{"formula": "monoclinic Y4Te3Se3(100)", "sg": "C2/c", "xc": "ML-DFT (r2SCAN)", "ionization energy [eV]": 5.5}
{"formula": "triclinic lithium iron silver fluoride LiFe2AgF8(011)", "sg": "P-1", "xc": "ML-DFT (r2SCAN)", "ionization energy [eV]": 6.7}
{"formula": "cubic lanthanum niobium nitride LaNb3N6(111)", "sg": "Ia-3", "xc": "ML-DFT (r2SCAN)", "ionization energy [eV]": 4.7}
{"formula": "monoclinic Be2SrBaP2O8F2(33-1)", "sg": "Cc", "xc": "ML-DFT (r2SCAN)", "ionization energy [eV]": 6.8}
{"formula": "hexagonal AlGe2Se(0001)", "sg": "P63/mmc", "xc": "ML-r2SCAN+rVV10", "ionization energy [eV]": 4.6}
{"formula": "monoclinic BiInO3 (bismuth indate)", "sg": "C2/c", "case": "(100) facet", "xc": "ML-DFT (r2SCAN)", "ionization energy [eV]": 5.6}
{"formula": "monoclinic sodium barium molybdenum oxide Na2BaMo2O8(100)", "sg": "C2/c", "xc": "ML-DFT (r2SCAN)", "ionization energy [eV]": 6.7}
{"formula": "tetragonal rubidium sodium niobium telluride Rb2NaNbTe4(102)", "sg": "I-42m", "xc": "ML-r2SCAN+rVV10", "ionization energy [eV]": 4.5}
{"formula": "orthorhombic CoP2O6(021)", "sg": "Pbca", "xc": "ML-r2SCAN+U+rVV10", "ionization energy [eV]": 7.6}
{"formula": "monoclinic SrLiAsS3(10-2)", "sg": "P21/c", "xc": "ML-DFT (r2SCAN)", "ionization energy [eV]": 5.1}
{"formula": "orthorhombic AlGeF5(101)", "sg": "Immm", "xc": "ML-r2SCAN+rVV10", "ionization energy [eV]": 7.3}
{"formula": "monoclinic MoV2HfSrO11(010)", "sg": "Cc", "xc": "ML-DFT (r2SCAN)", "ionization energy [eV]": 7.7}
{"formula": "orthorhombic cadmium zinc oxide Cd3ZnO4(010)", "sg": "Pmn21", "xc": "ML-r2SCAN+rVV10", "ionization energy [eV]": 5.8}
{"formula": "NaPaGeO5", "sg": "C2/c", "case": "(111) surface", "xc": "ML-DFT (r2SCAN)", "ionization energy [eV]": 6.2}
{"formula": "hexagonal sodium cobalt sulfide Na6CoS4(10-10)", "sg": "P63mc", "xc": "ML-r2SCAN+rVV10", "ionization energy [eV]": 2.9}
{"formula": "monoclinic YLaCCl2(001)", "sg": "P21/m", "xc": "ML-DFT (r2SCAN)", "ionization energy [eV]": 5.3}
{"formula": "LaAlS3", "sg": "P21/c", "case": "(10-2) surface", "xc": "ML-r2SCAN+D4", "ionization energy [eV]": 6.0}
{"formula": "monoclinic CdAgBS3(13-1)", "sg": "Cc", "xc": "ML-r2SCAN+rVV10", "ionization energy [eV]": 5.9}
{"formula": "orthorhombic iron gallium sulfide FeGa2S5(111)", "sg": "Pnma", "xc": "ML-DFT (r2SCAN)", "ionization energy [eV]": 5.7}
{"formula": "monoclinic FrCl (francium chloride)", "sg": "P21/c", "case": "(010) facet", "xc": "ML-r2SCAN+rVV10", "ionization energy [eV]": 5.7}
{"formula": "Se", "sg": "P3121", "case": "(10-10) surface", "xc": "ML-r2SCAN+rVV10", "ionization energy [eV]": 5.3}
{"formula": "tetragonal Ca3SiO5 (tricalcium silicate)", "sg": "I4/mcm", "case": "(101) facet", "xc": "ML-DFT (r2SCAN)", "ionization energy [eV]": 5.1}
{"formula": "orthorhombic silver copper hafnium selenide AgCuHfSe3(111)", "sg": "Cmcm", "xc": "ML-DFT (r2SCAN)", "ionization energy [eV]": 5.2}
{"formula": "CdCo4O5", "sg": "I-4", "case": "(210) surface", "xc": "ML-DFT (r2SCAN)", "ionization energy [eV]": 4.6}
{"formula": "monoclinic BaTiF6 (barium hexafluorotitanate)", "sg": "C2", "case": "(20-1) facet", "xc": "ML-DFT (r2SCAN)", "ionization energy [eV]": 9.6}
{"formula": "LuTa12Mo2O37", "sg": "P-1", "case": "(100) surface", "xc": "ML-r2SCAN+U", "ionization energy [eV]": 5.9}
{"formula": "orthorhombic barium indium titanium telluride Ba2InTiTe5(131)", "sg": "Cmc21", "xc": "ML-r2SCAN+rVV10", "ionization energy [eV]": 4.2}
{"formula": "tetragonal potassium indium titanium oxide KInTiO4(100)", "sg": "I-4", "xc": "ML-DFT (r2SCAN)", "ionization energy [eV]": 6.5}
{"formula": "triclinic strontium rhodium iridium oxide Sr2RhIrO8(001)", "sg": "P-1", "xc": "ML-DFT (r2SCAN)", "ionization energy [eV]": 5.0}
{"formula": "monoclinic ScSr2O3F(100)", "sg": "C2/m", "xc": "ML-r2SCAN+rVV10", "ionization energy [eV]": 4.7}
{"formula": "Ag4Ca2Cu6As4Se13", "sg": "I-42m", "case": "(100) surface", "xc": "ML-DFT (r2SCAN)", "ionization energy [eV]": 4.9}
{"formula": "rhombohedral Al8Ge3C9(0001)", "sg": "R-3", "xc": "ML-DFT (r2SCAN)", "ionization energy [eV]": 4.2}